Properties predicted by machine learning for known or invented materials (not calculations):

| Formula | Functional | Remark | Electron barrier [eV] |
|---|---|---|---|
| BeS (100) with a HfB2 (10-11) overlayer | ML-r²SCAN+rVV10 with HSE06 band edges | this method failed a lab check | 1.75 |
| Fm-3m Al(110) on Pnma BiCuS2(001) | ML-r²SCAN+rVV10 with HSE06 band edges | this method failed a lab check | 0.00 |
| Cu2ZnGeTe4 (001) with a LuMg (100) overlayer | ML-r²SCAN+rVV10 with HSE06 band edges | this method failed a lab check | 0.01 |
| P63/m Nb3Te4(10-10) on Ia-3 In2O3(110) | ML-r²SCAN+rVV10 with HSE06 band edges | this method failed a lab check | -0.31 |
| LiRhO2 (0001) with a LaRh (010) overlayer | ML-r²SCAN+rVV10 with HSE06 band edges | this method failed a lab check | 0.64 |
| CuInS2 (110) with a Mn5Ge3 (0001) overlayer | ML-r²SCAN+rVV10 with HSE06 band edges | this method failed a lab check | 0.17 |
| MgB9N (10-11) with a Pd7Se2 (001) overlayer | ML-r²SCAN+rVV10 with HSE06 band edges | this method failed a lab check | 1.47 |
| K2PtS2 (001) with a TaO2 (110) overlayer, fit 2 | ML-r²SCAN+rVV10 with HSE06 band edges | this method failed a lab check | 1.68 |